Sr$_3$Ag$_3$Ga$_8$ (#1), neutral missing silver atom, Ag-rich
functional: ML-r²SCAN
formation energy: 0.63 eV

Ca$_4$Ta$_4$Ni$_3$RuC$_5$ (#38), Ru–C antisite pair, charge: 0
functional: ML-r²SCAN
E$_f$ (close antisite pair): 1.73 eV

ScPd$_4$Ag (#216)
functional: ML-r²SCAN
Drude plasma energy ħΩ_p: 4.47 eV

a-W-Ge-Nb-Ti-O (cation ratio W:Ge:Nb:Ti = 60:20:13:7)
functional: ML-r2SCAN+rVV10
remark: a learned potential made the glass
density: 4.79 g/cm3

Na3Zr3S8 (R-3m)
functional: ML-r²SCAN
Drude plasma energy ħΩ_p: 1.26 eV

interface of CdMgSe (Cd fraction 0.0625) with InGaAs (In fraction 0.125) on a (001) GaSb substrate
functional: ML-HSE06 with spin–orbit coupling
remark: this method failed a lab check
band offset CBM(second layer) − CBM(first layer): -1.03 eV

Y$_2$PVO$_6$(11$\bar{3}$) slab (#14), from the bulk band edges
functional: ML-r2SCAN+U
ionization potential (IP): 4.08 eV

Sc$_5$GeTe$_4$ (#166)
functional: ML-GGA-PBEsol
electron-phonon resistivity at 300 K: 38.3 μΩ·cm

Ga$_3$NbO$_7$ (#2)
functional: ML-r²SCAN
ε$_{inf}$: 4.36

MgTiCuIn (P4mm)
functional: ML-r²SCAN
elastic shear modulus: 44.6 GPa

ZrNb$_2$Bi (#191), bismuth diffusing interstitially, path: the easiest
functional: ML-r2SCAN on a learned potential's paths
diffusion energy barrier: 0.55 eV

IrTeCl (2L)
functional: ML-r2SCAN+rVV10
remark: this method failed a lab check
ideal work of separation: 0.302 J/m2